Machine-learning estimates, not calculations

Q: What does ML-r2SCAN+rVV10 give for F-43m CdTe(110) on Fm-3m CaF2(110)?
A: The work of separation is 0.28 J m-2.

Q: What does ML-r2SCAN+rVV10 give for Ag(001) on Al2SiO5(001) (andalusite structure) (remark: this method failed a lab check: a work of adhesion's change between two substrates)?
A: The work of separation is 0.68 J m-2.

Task: estimate the ML-r2SCAN+rVV10 result for a hexagonal SrAg5(10-10)/tetragonal Nb3B2(111) junction.
Answer: work of separation 2.65 J m-2

Task: estimate the ML-r2SCAN+rVV10 result for a hexagonal La(0001)/tetragonal NbP(103) junction.
Answer: work of separation 2.92 J m-2

Task: estimate the ML-r2SCAN+rVV10 result for a trigonal Sb2Te(0001)/rhombohedral Al4C3(0001) junction (remark: this method failed a lab check: work of separation).
Answer: work of separation 0.42 J m-2

Task: estimate the ML-r2SCAN+rVV10 result for R-3m Sb2Te2Se(0001) on Fm-3m Cs2PtCl6(111).
Answer: work of separation 0.24 J m-2

Task: estimate the ML-r2SCAN+rVV10 result for a cubic Fe(110)/tetragonal Ni2B(211) junction.
Answer: work of separation 4.74 J m-2

Task: estimate the ML-r2SCAN+rVV10 result for a hexagonal K3Sb(0001)/cubic KCl(100) junction.
Answer: work of separation 0.2 J m-2

Q: What does ML-r2SCAN+rVV10 give for Fm-3m NiSi2(111) on Pnma PbCl2(001) (remark: this method failed a lab check: work of separation)?
A: The work of separation is 0.48 J m-2.

Q: What does ML-r2SCAN+rVV10 give for a rock-salt TbTe(100)/tetragonal Co2B(110) junction?
A: The work of separation is 2.48 J m-2.

Q: What does ML-r2SCAN+rVV10 give for a monoclinic HfTe3(001)/orthorhombic V3B4(001) junction?
A: The work of separation is 2.19 J m-2.

Task: estimate the ML-r2SCAN+rVV10 result for an α-Pt2Si(101)/orthorhombic SrGd2O4(100) junction (remark: this method failed a lab check: work of separation).
Answer: work of separation 0.95 J m-2

Task: estimate the ML-r2SCAN+rVV10 result for Pbcn Rh2O3(001) on Fd-3m Ca2Nb2O7(110).
Answer: work of separation 1.03 J m-2

Q: What does ML-r2SCAN+rVV10 give for P6/mmm BaAg5(11-21) on Pnna BiTaO4(010) (remark: this method failed a lab check: work of separation)?
A: The work of separation is 1.18 J m-2.

Q: What does ML-r2SCAN+rVV10 give for CoAl(110) deposited on molybdenum disilicide-structured MoSi2(101) (remark: this method has passed no lab check, and failed one on pairs that react)?
A: The work of separation is 4.18 J m-2.

Task: estimate the ML-r2SCAN+rVV10 result for a bcc Nb(110)/double perovskite Ca3WO6(001) junction (remark: this method failed a lab check: work of separation).
Answer: work of separation 2 J m-2

Task: estimate the ML-r2SCAN+rVV10 result for a cubic Ir(111)/rhombohedral GaF3(01-12) junction (remark: this method failed a lab check: work of separation).
Answer: work of separation 0.68 J m-2

Q: What does ML-r2SCAN+rVV10 give for I41/amd HfSiO4(101) on Fm-3m SrF2(111)?
A: The work of separation is 1 J m-2.

Q: What does ML-r2SCAN+rVV10 give for a tetragonal ZrS(001)/cubic PdCu3(100) junction?
A: The work of separation is 1.78 J m-2.

Q: What does ML-r2SCAN+rVV10 give for an orthorhombic BaZnOS(010)/tetragonal SnF4(001) junction?
A: The work of separation is 0.48 J m-2.

Q: What does ML-r2SCAN+rVV10 give for a hexagonal Cd(0001)/cubic TiW(100) [bcc (100)] junction?
A: The work of separation is 2.28 J m-2.

Q: What does ML-r2SCAN+rVV10 give for an orthorhombic YGe3(010)/cubic PtP2(100) junction (remark: this method failed a lab check: work of separation)?
A: The work of separation is 2.9 J m-2.

Q: What does ML-r2SCAN+rVV10 give for a ZrSi2-type HfGe2(001)/monoclinic As2Te3(001) junction (remark: this method failed a lab check: work of separation)?
A: The work of separation is 1.08 J m-2.

Q: What does ML-r2SCAN+rVV10 give for I4/m Hf5Te4(110) on P6/mmm SrAg5(11-21)?
A: The work of separation is 1.35 J m-2.